Machine-learning estimates for materials that may not exist (not first-principles results):

Q: What does ML-DD-RSH-CAM give for the Va_N defect in Mg2NbN3 (#36) (remark: further charges may be stable)?
A: The transition level above valence band (+1/0) is 3.4 eV.

Task: estimate the ML-hybrid DFT (HSE06) result for the (110) surface of Cs4Sr2ScMo5O20 (Cm) (from the bulk band edges).
Answer: ionization energy 4.0 eV

Q: What does ML-DFT (r2SCAN) give for Sn as a dilute alloying solute in Pd?
A: The heat of solution from its element is -2.0 eV.

Task: estimate the ML-HSE06 with spin–orbit coupling result for the junction between AlxGa1−xSb (x = 0.3125) and In0.75Al0.25As0.75Sb0.25 on InAs(001) (remark: this method failed a lab check).
Answer: electron barrier from the first layer into the second -0.8 eV

Task: estimate the ML-r²SCAN with HSE06 band edges result for a MgCu2 contact on InAlAs2(110) (remark: this method failed a lab check).
Answer: electron barrier 0.5 eV

Q: What does ML-r²SCAN with HSE06 band edges give for the N_O defect in Ca5Ge3O11 (#2) (remark: further charges may be stable)?
A: The transition level above valence band (0/-1) is 1.6 eV.

Task: estimate the ML-r²SCAN+rVV10 result for non-crystalline Si0.89Hf0.11O2 (remark: a learned potential made the glass).
Answer: formation energy -3.0 eV/atom

Task: estimate the ML-r²SCAN+U result for the Va_K^× defect in K2B4O7 (#2) (K-rich).
Answer: defect formation energy 5.6 eV

Q: What does ML-r²SCAN+rVV10 give for BC2N (Pmm2)?
A: The predicted band gap is 2.5 eV.

Q: What does ML-r²SCAN+rVV10 give for a Mg3O2(001) slab (#82)?
A: The surface energy is 0.8 J/m2.

Q: What does ML-r²SCAN+rVV10 give for the Va_P^× defect in C3H5PO2SZn (#19) (P-rich)?
A: The defect formation energy is 4.7 eV.

Q: What does ML-DFT (r2SCAN) give for RbNi2Ta4O12 (#59)?
A: The shear modulus is 75 GPa.